{"formula": "AgYSb2S5", "sg": "Cmc21", "xc": "ML-r²SCAN+SOC", "linear-in-k valence-band spin-splitting parameter [eV Å]": 0.092}
{"formula": "Sr₈H₁₂C₈N₂O₅", "sg": "Pmm2", "xc": "ML-r²SCAN+SOC", "conduction band spin-splitting energy [meV]": 0}
{"formula": "Mn₃Ru₃Ge₂", "sg": "P6̄2m", "xc": "ML-r2SCAN", "θ_D [K]": 417}
{"formula": "Sc₅Ge₂Hf", "sg": "I4/mcm", "xc": "ML-r2SCAN", "estimated band gap with SOC [eV]": 0.0}